Q: What does ML-r²SCAN with HSE06 band edges give for nitrogen replacing oxygen in cubic HfV2O7 [Pa-3] (remark: further charges may be stable)?
A: The transition level ε(+1/0) measured from the VBM is 1.42 eV.

Task: estimate the ML-DD-RSH-CAM result for interstitial sodium in NaDySe2 [R-3m] (remark: further charges may be stable; 4f levels left out).
Answer: transition level ε(+1/0) measured from the VBM 3.13 eV

Task: estimate the ML-r²SCAN with HSE06 band edges result for strontium replacing silver in AgAsTeO6 [P-31c] (remark: further charges may be stable).
Answer: transition level ε(+1/0) measured from the VBM 2.11 eV

Task: estimate the ML-HSE06 hybrid DFT result for fluorine replacing sulfur in RuS2 [Pa-3] (remark: further charges may be stable).
Answer: transition level ε(+1/0) measured from the VBM 1.10 eV

Q: What does ML-r²SCAN with HSE06 band edges give for niobium replacing hafnium in Ca2Al2Hf2O9 [Pbcn] (remark: further charges may be stable)?
A: The transition level ε(+1/0) measured from the VBM is 4.22 eV.

Q: What does ML-r²SCAN with HSE06 band edges give for the oxygen vacancy in La2(SeO3)3 [Pnma] (remark: further charges may be stable)?
A: The transition level ε(+1/0) measured from the VBM is 2.05 eV.

Task: estimate the ML-HSE06 hybrid DFT result for calcium replacing tin in Nb2NiRuSn2 [I-42d] (remark: further charges may be stable).
Answer: transition level ε(+1/0) measured from the VBM 0.13 eV

Task: estimate the ML-DD-RSH-CAM result for interstitial sodium in Na2Se [Fm-3m] (remark: further charges may be stable).
Answer: transition level ε(+1/0) measured from the VBM 4.18 eV

Q: What does ML-HSE06 hybrid DFT give for O vacancy in HfSnO4 [I41/amd] (remark: further charges may be stable)?
A: The transition level ε(+1/0) measured from the VBM is 2.50 eV.

Q: What does ML-r²SCAN with HSE06 band edges give for fluorine replacing oxygen in SrZnO2 [Pnma] (remark: further charges may be stable)?
A: The transition level ε(+1/0) measured from the VBM is 3.78 eV.

Task: estimate the ML-r²SCAN with HSE06 band edges result for the sulfur vacancy in La2CaTiS6 [C2221] (remark: further charges may be stable).
Answer: transition level ε(+1/0) measured from the VBM 1.50 eV

Q: What does ML-r²SCAN with HSE06 band edges give for the magnesium vacancy in MgPtAl2O6 [P-1] (remark: further charges may be stable)?
A: The transition level ε(+1/0) measured from the VBM is 0.44 eV.

Q: What does ML-DD-RSH-CAM give for tin replacing gallium in Sr3Ga2O6 [I4/mmm] (remark: further charges may be stable)?
A: The transition level ε(+1/0) measured from the VBM is 4.07 eV.

Task: estimate the ML-HSE06 hybrid DFT result for zirconium replacing yttrium in Y2Se3 [Fddd] (remark: further charges may be stable).
Answer: transition level ε(+1/0) measured from the VBM 1.83 eV

Q: What does ML-HSE06 hybrid DFT give for Se vacancy in BeCd2Se3 [Cc] (remark: further charges may be stable)?
A: The transition level ε(+1/0) measured from the VBM is 1.12 eV.

Q: What does ML-HSE06 hybrid DFT give for fluorine replacing oxygen in AlGeBO5 [Pnnm] (remark: further charges may be stable)?
A: The transition level ε(+1/0) measured from the VBM is 4.70 eV.

Q: What does ML-DD-RSH-CAM give for Si on Al's site in InAl4Sb5 [Imm2] (remark: further charges may be stable)?
A: The transition level ε(+1/0) measured from the VBM is 1.47 eV.

Q: What does ML-r²SCAN with HSE06 band edges give for P on Si's site in RaSiN2 [I-42d] (remark: further charges may be stable)?
A: The transition level ε(+1/0) measured from the VBM is 3.59 eV.

Task: estimate the ML-HSE06 hybrid DFT result for nickel replacing tungsten in ordered W0.5Mo0.5S2 [Cmm2] (remark: further charges may be stable).
Answer: transition level ε(+1/0) measured from the VBM 0.08 eV

Q: What does ML-DD-RSH-CAM give for the oxygen vacancy in CaPbBi2O6 [R3] (remark: further charges may be stable)?
A: The transition level ε(+1/0) measured from the VBM is 2.33 eV.

Task: estimate the ML-r²SCAN with HSE06 band edges result for the silver interstitial in ZnTiO3 [R-3] (remark: further charges may be stable).
Answer: transition level ε(+1/0) measured from the VBM 3.91 eV

Q: What does ML-HSE06 hybrid DFT give for the oxygen vacancy in BiAlO3 [Cmcm] (remark: further charges may be stable)?
A: The transition level ε(+1/0) measured from the VBM is 2.58 eV.

Task: estimate the ML-HSE06 hybrid DFT result for Cl on O's site in AgInO2 [R-3m] (remark: further charges may be stable).
Answer: transition level ε(+1/0) measured from the VBM 1.53 eV

Q: What does ML-DD-RSH-CAM give for chromium replacing antimony in Na3SbO3 [I-43m] (remark: further charges may be stable)?
A: The transition level ε(+1/0) measured from the VBM is 1.39 eV.

Q: What does ML-HSE06 hybrid DFT give for niobium replacing silicon in ordered ZnSiAs0.5P1.5 [C2] (remark: further charges may be stable)?
A: The transition level ε(+1/0) measured from the VBM is 0.56 eV.

Task: estimate the ML-HSE06 hybrid DFT result for interstitial S in LiAgP2S6 [C2/m] (remark: further charges may be stable).
Answer: transition level ε(+1/0) measured from the VBM 0.42 eV

Q: What does ML-HSE06 hybrid DFT give for tungsten replacing niobium in Sr4Nb2O9 [P63/m] (remark: further charges may be stable)?
A: The transition level ε(+1/0) measured from the VBM is 4.02 eV.

Q: What does ML-HSE06 hybrid DFT give for F on O's site in CaBi2O4 [C2/m] (remark: further charges may be stable)?
A: The transition level ε(+1/0) measured from the VBM is 2.97 eV.

Task: estimate the ML-HSE06 hybrid DFT result for the radium vacancy in Ra2Zr7O16 [R-3] (remark: further charges may be stable).
Answer: transition level ε(+1/0) measured from the VBM 1.30 eV

Task: estimate the ML-HSE06 hybrid DFT result for the hydrogen interstitial in CdAu2S4 [I41/a] (remark: further charges may be stable).
Answer: transition level ε(+1/0) measured from the VBM 1.45 eV

Task: estimate the ML-HSE06 hybrid DFT result for O vacancy in YOF [P4/nmm] (remark: further charges may be stable).
Answer: transition level ε(+1/0) measured from the VBM 4.72 eV

Task: estimate the ML-r²SCAN with HSE06 band edges result for Cl on O's site in BaCaO2 [I41/amd] (remark: further charges may be stable).
Answer: transition level ε(+1/0) measured from the VBM 3.92 eV